Surrogate-model predictions

We ran ML-r2SCAN on Br in interstitial configuration in the -1 charge state in YF3 (space group Pnma) (orthorhombic) and found that its kinetic barrier to long-range diffusion is 0.77 eV.
We ran ML-estimated HSE06 on I atom at an interstitial site [-1] in SiC (3C) and found that its migration barrier is 1.52 eV.